Predictions of a model fitted to DFT for real and hypothetical materials (not calculations).

* Be2As2O7 [P-1, no. 2], (010) surface: ML-r²SCAN surface energy 0.65 J/m²
* Ta4In2O11 [C2/c, no. 15], (111) surface: ML-r²SCAN surface energy 0.82 J/m²
* Ag2ZnSiO4 [Pc]: ML-r²SCAN mean lattice thermal conductivity with one isotope of each element at 300 K by the Boltzmann equation in r2SCAN 0.79 W/(m K)
* RbK2S3 [C2/m, no. 12], H in an interstitial position: an ML model of the study of a defect (r2SCAN+rVV10, against HSE06's band edges) (remark: further charges may be stable) defect's formation energy in mid-gap, under the growth that favours it 0.82 eV
* a-(ZnO)0.659(ZrO2)0.242(In2O3)0.099: ML-r2SCAN+rVV10 (remark: a learned potential made the glass) Young's modulus 104 GPa
* ThPN3 [P6_3mc, no. 186]: ML-HSE06+D3 formation energy -1.26 eV per atom
* GaAuY [Pnma, no. 62], (101) surface: ML-r²SCAN surface energy 1.13 J/m²
* Cr2Zr2C2N2O [R3m, no. 160]: ML-HSE06 estimated band gap 0.00 eV
* SmTaCo3Si3B [Pnma]: ML-r²SCAN bulk modulus 191 GPa
* Ni16Ga6Sb7 [Fm-3m, no. 225]: ML-r²SCAN plasma frequency 2.82 eV
* Ni2FeAs3 [Pnma, no. 62], (011) surface: ML-PBEsol surface energy 1.23 J/m²
* NbVSi4 [P2], (120) surface: ML-PBEsol work function 4.38 eV
* Ga0.1875Al0.8125P/AlAs0.3125P0.625Sb0.0625 interface, (001) orientation, at the in-plane lattice constant of AlP: ML-HSE06 + SOC (remark: this method failed a lab check) hole barrier from the first layer into the second -0.51 eV
* RbCoHfS3 [P21/m], neutral Rb vacancy, Rb-rich: ML-r2SCAN+rVV10 formation energy 2.22 eV
* orthorhombic Hf3AlN (010)/rhombohedral Cs2O (0001) interface: ML-r2SCAN+rVV10 (remark: this method failed a lab check) work of separation 0.43 J/m²
* GaBa2Rb3Ge7 [Fmm2, no. 42]: ML-r²SCAN shear modulus 14.3 GPa
* BeTe (001) covered by Nb2Se3: ML-r²SCAN interface energy 0.66 J/m²
* hexagonal NbN (10-10) on a tetragonal BaSrTi2O6 (100) [perovskite (110)] substrate: ML-r2SCAN+rVV10 with HSE06 band edges (remark: this method failed a lab check) electron barrier 0.21 eV
* KSb0.75Ta0.25O3/KNb0.5Ta0.5O3 interface, (001) orientation, at the in-plane lattice constant of GdScO3: an ML model of a dielectric-dependent hybrid + SOC (remark: this method failed a lab check) electron barrier from the first layer into the second 0.58 eV
* hafnium disilicide [P6_222, no. 180], (10-13) surface: ML-r²SCAN surface energy 1.74 J/m²
* C6H9ClN2O6S [P2_1, no. 4]: ML-r2SCANh (remark: without LO-TO splitting) highest zone-center phonon 3539 cm⁻¹
* CoZnLaP2 [I-4m2, no. 119]: ML-r²SCAN plasma frequency 2.46 eV
* AlSnF6 [R-3], neutral F vacancy, F-rich: ML-r2SCAN+U formation energy 4.88 eV
* Al6ScP7 [F-43m, no. 216], temperature: 300: ML-r²SCAN mean lattice thermal conductivity with one isotope of each element at 300 K by the Boltzmann equation in r2SCAN 39 W/(m K)